Estimates, from a fitted model

ML-estimated bandgap [electron-volts]:
EuHgGePd<sub>2</sub>S<sub>6</sub> | 1.84
NaSnSbS<sub>4</sub> | 1.95
Cd<sub>4</sub>V<sub>2</sub>Br<sub>3</sub> | 1.71
Al<sub>3</sub>AgS<sub>5</sub> | 3.50
Sb<sub>8</sub>Br<sub>2</sub>O<sub>11</sub> | 2.86
BaAs<sub>2</sub>H<sub>12</sub>CCl<sub>2</sub>O<sub>11</sub> | 5.17
RbNdGe3Te5 | 0.70
Na<sub>4</sub>Ca(SiO<sub>3</sub>)<sub>2</sub> | 5.78
C<sub>24</sub>H<sub>26</sub>Se<sub>2</sub>N<sub>2</sub>O<sub>2</sub> | 2.47
BaSbSe<sub>3</sub> | 1.38
cubic perovskite RbYbCl<sub>3</sub> | 2.78
La<sub>2</sub>CuRuO<sub>6</sub> | 0.48
MgZnPb<sub>3</sub>Br<sub>3</sub>F<sub>7</sub> | 4.22
Rb<sub>2</sub>EuO<sub>3</sub> | 2.69
LaBr<sub>2.4</sub>Cl<sub>0.6</sub> (P6<sub>3</sub>/m) | 5.68
Li<sub>2</sub>MgGe | 0.88